1. RbK2Co2Cl7 (I4/mmm): ML-HSE06 hybrid DFT predicted band gap 4.1 eV
2. LiFe3Zn3OP3 (P-6m2): ML-r2SCAN meta-GGA predicted band gap 0.0 eV
3. gold(001)/Sr-terminated strontium hafnate (010) (orthorhombic perovskite structure): ML-r2SCAN+rVV10 with HSE06 band edges electron barrier 3.4 eV
4. NiIrGaAl (Pmmm): ML-r2SCAN meta-GGA plasma frequency 5.7 eV
5. amorphous Sn55Sc23Ta22 oxynitride with 25% N: an ML model of a learned potential density 5.5 g/cm³
6. non-crystalline Al2O3/Y2O3-doped SiO2 (17.8 mol% Al2O3 and 4.9 mol% Y2O3): an ML model of a learned potential density 2.6 g/cm³
7. MoAl5/6H-SiC(0001) Schottky contact: ML-r2SCAN meta-GGA interface energy 1.7 J/m²
8. Ag2Ti2P2S11 (Pnma): ML-r2SCAN+rVV10 energy of formation -0.7 eV/atom
9. amorphous Co45Ti25Sc16Hf14 oxide: ML-r2SCAN meta-GGA (remark: a learned potential made the glass) static dielectric constant 19
10. BiOCl (P4/nmm): ML-rev-vdW-DF2 energy of formation -1.4 eV/atom
11. yttrium dodecaboride/gallium arsenide (001) Schottky contact: ML-r2SCAN with HSE06 band edges (remark: this method failed a lab check) electron barrier 0.5 eV
12. ScMg2Ni (I4/mmm), Ni vacancy migration, path: the easiest: ML-r2SCAN on a learned potential's paths migration barrier 1.0 eV